Estimated by a model fitted to DFT

Compound  Theory  Remark  Work per unit area to separate the interface into two free surfaces [J/m^2]
cubic PbS(100) on tetragonal ThOSe(001)  ML-r2SCAN+rVV10  -  0.69
P4/nmm CuMnAs(100) on Pnma SrIn2O4(101)  ML-r2SCAN+rVV10  this method failed a lab check: work of separation  1.36